Output of a DFT surrogate for possibly hypothetical materials (not first-principles results):

ML-r2SCAN run on GeRu3B (R3m) finished: optical reflectivity R at 550 nm = 55 %
ML-r2SCAN run on tetragonal BaIr2B2 (I4/mmm, #139) finished: optical reflectivity R at 550 nm = 35 %
ML-r2SCAN run on Y4PdCu3 (Pmm2) finished: optical reflectivity R at 550 nm = 56 %
ML-r2SCAN+rVV10 run on CrSe2 (P-3m1) finished: optical reflectivity R at 550 nm = 32 %
ML-r2SCAN run on BaLaCo4P4 (I41/acd) finished: optical reflectivity R at 550 nm = 42 %
ML-r2SCAN+rVV10 run on Sn3SbTe6 (P21/m) finished: optical reflectivity R at 550 nm = 52 %
ML-r2SCAN run on orthorhombic Ba3Au2Ga2 (Immm, #71) finished: optical reflectivity R at 550 nm = 54 %
ML-r2SCAN run on tetragonal Ba4Zr3Bi (P4/mmm, #123) finished: optical reflectivity R at 550 nm = 47 %
ML-r2SCAN run on tetragonal Cd6MgZr (P4/mmm, #123) finished: optical reflectivity R at 550 nm = 63 %
ML-r2SCAN run on tetragonal Ba2TiHgBi3 (P42/nmc, #137) finished: optical reflectivity R at 550 nm = 43 %
ML-r2SCAN run on monoclinic BaLa3Ir (C2/m, #12) finished: optical reflectivity R at 550 nm = 52 %
ML-r2SCAN run on tetragonal Y2MgPt2 (P4/mbm, #127) finished: optical reflectivity R at 550 nm = 51 %
ML-r2SCAN run on monoclinic Zn2Ga3S (P21/m, #11) finished: optical reflectivity R at 550 nm = 58 %
ML-r2SCAN run on tetragonal Sc2IrPt3Si4 (P-4m2, #115) finished: optical reflectivity R at 550 nm = 47 %
ML-r2SCAN run on orthorhombic ordered Ba0.5Sr0.5Al (Pmm2, #25) finished: optical reflectivity R at 550 nm = 48 %
ML-r2SCAN run on tetragonal GdCu2 (P4/nmm, #129) finished: optical reflectivity R at 550 nm = 53 %